Within ML-r2SCAN+U, ZrCo3As2O10 (space group R3m) is found to have a mean linear thermal expansion at 300 K of 4.0 ppm/K. Ca5AlVZn4Ag2 (space group P321) was studied in ML-r²SCAN, where its shear modulus equals 20.2 GPa. Within ML-r2SCAN with hybrid band edges, an Y0.8Ba0.2O1.4/4H-SiC stack (remark: a learned potential made the glass; this method failed a lab check) is found to have an electron barrier of -0.20 eV. amorphous Ba–Te–Se (16 at.% Ba, 38 at.% Te and 46 at.% Se) was studied in ML-r²SCAN (remark: a learned potential made the glass), where its static dielectric constant equals 23.5. an IrTa/SiO2 gate stack was studied in ML-r²SCAN (remark: a learned potential made the glass), where its unrelaxed work of separation equals 1.84 J/m². Within ML-r2SCAN and PBEsol+U, AuGaCr4S8 (space group F-43m) is found to have a static permittivity of 13.9. GaPO4·H2O (space group C2/c) (at T = 300 K) was studied in ML-r²SCAN, where its isotopically pure lattice thermal conductivity equals 5.2 W/(m K). V5In4Pd (space group P4/mmm) was studied in ML-r²SCAN, where its plasma frequency equals 2.58 eV. the Ag2TeS3 homobilayer was studied in ML-r2SCAN+rVV10 (remark: this method failed a lab check), where its work of separation equals 0.484 J/m². Within ML-r²SCAN, B4AsP3 (space group P-43m) is found to have a shear modulus of 161 GPa. Within ML-r2SCAN and r2SCAN+rVV10, Sr3Si6O9N4 (space group P3) is found to have an electronic permittivity of 3.00. Within ML-r2SCAN+rVV10, Cs2TaSBr5 (space group I4mm) is found to have a hole mass of 1.82 m_e. Within ML-RPBE, the Pd4Si (101) surface (space group P4/nmm) is found to have an adsorption energy of O by RPBE of 0.99 eV. Within ML-r2SCAN+rVV10, NaRbPbBr4 (space group Imma) is found to have a hole mass of 1.87 m_e. the BiAuO3 (100) surface (space group Cmcm) was studied in ML-r²SCAN, where its ionization energy equals 5.54 eV. Within ML-r2SCANh, CaMg3Ge2O8 (space group Pnma) is found to have an electronic permittivity of 2.95. (C4H8O2S2)(C4H6O4) (space group P-1) was studied in ML-r2SCAN+rVV10, where its mean electron mass equals 4.0 m_e. Within ML-r²SCAN, Ra3Co2TeMoO12 (space group P21/m) is found to have an electronic permittivity by r2SCAN of 4.87. Within ML-r²SCAN, Rb9In4As7 (space group P-1) is found to have a mean electron mass of 0.187 m_e. 1L Sb2Te3 supported on Fe(110) was studied in ML-r2SCAN+rVV10 with HSE06 band edges (remark: this method failed a lab check), where its electron barrier equals -0.25 eV. Within ML-r2SCAN with HSE06 band edges, V_Sn in TiNiSn (titanium nickel tin) (space group F-43m) (under the most favorable growth conditions for the defect) (remark: further charges may be stable) is found to have a formation energy with Fermi level in mid gap of 3.95 eV. Within ML-r2SCAN with HSE06 band edges, ZrRu on Si(001) (remark: this method failed a lab check) is found to have an electron barrier of 0.31 eV. Within ML-r2SCAN+rVV10 with HSE06 band edges, F-43m ZnS(110) on Pnna BiNbO4(010) is found to have a valence offset (film less substrate) of 0.90 eV. Sr3Al2Sn2SiO12 (space group I4_1/acd) was studied in ML-HSE, where its predicted band gap equals 4.97 eV. an orthorhombic Cs2Se3(010)/tetragonal FePt(001) junction was studied in ML-r2SCAN+rVV10 (remark: this method failed a lab check), where its work of separation equals 1.27 J/m². Li3Ag3Se2I2 (space group Fmm2) was studied in ML-r²SCAN, where its static permittivity equals 9.0. Within ML-r²SCAN, Pd4CuAu4 (space group I4/mmm) is found to have a plasma frequency of 6.06 eV. Within ML-r²SCAN, Li2SrGeS4 (space group Pc) (temperature: 300) is found to have a mean lattice thermal conductivity with one isotope of each element at 300 K by the Boltzmann equation in r2SCAN of 1.41 W/(m K). Mg_Y in TbY2O4Br (space group P4/mmm) was studied in ML-r2SCAN with HSE06 band edges (remark: further charges may be stable; 4f levels left out), where its transition level above valence band (+1/0) equals 0.62 eV. amorphous LaSiYOx (La:Si:Y = 79:13:8) was studied in ML-r²SCAN (remark: a learned potential made the glass), where its formation energy equals -3.46 eV/atom. Zr8Co2Sn7Ru4 (space group R-3m) was studied in ML-r²SCAN, where its energy of formation equals -0.57 eV/atom. Within ML-r²SCAN, the (010) surface of Ag2Zr(TeO3)2F2 (space group Cmce) (from the bulk band edges) is found to have an ionization energy of 5.09 eV.